A fitted model's guesses (not first-principles results):

Calculations on the (010) surface of GaAlSe3 (space group Cc) (from the bulk band edges) with ML-HSE yield a valence band maximum below the vacuum level of 6.17 eV.
Calculations on Au5Co4Sn (space group P4/mmm) with ML-r²SCAN yield an unscreened plasma frequency of 4.67 eV.
Calculations on PtSn(NH3)4Cl6 (space group Cmce) with ML-GW (G₀W₀@HSE06) yield a predicted band gap of 4.63 eV.
With ML-r²SCAN, we obtain for the (110) face of SrBS3 (space group P1) a surface energy γ of 0.30 J/m2.